Formula  Symmetry  Case  Theory  Remark  Result
BCsNpS₄  P2₁/m  neutral V_S center, sulfur-rich environment  ML-HSE06+D3  -  formation enthalpy 2.30 eV
P₃Rh₄Th  P4/mmm  -  ML-r2SCAN  -  G-modulus 76 GPa
In₂O₁₂Si₃Sr₃  Ia-3d  In_Sr center  ML-r²SCAN with HSE06 band edges  further charges may be stable  transition level ε(0/−) measured from the VBM 4.26 eV
AsBiIr₂Ti₂  Pm  Clᵢ center, at the defect's most favorable μ limit  ML-r²SCAN with HSE06 band edges  further charges may be stable  defect formation energy E^f for a mid-gap Fermi level 3.70 eV
Nb(111) (Im-3m)/Co(111) (Fm-3m) interface  -  -  ML-r²SCAN+rVV10  this method failed a lab check  work of separation W_sep 4.01 J/m^2
Ir2Au5Pt  Pbam  -  ML-r2SCAN  -  ωp 4.33 eV
CoHfIrSc  F-43m  -  ML-r2SCAN  -  ωp 4.17 eV
Cs₃Ga₄LaTe₈  P1  neutral V_La center, lanthanum-rich environment  ML-r²SCAN+rVV10  -  formation enthalpy 6.18 eV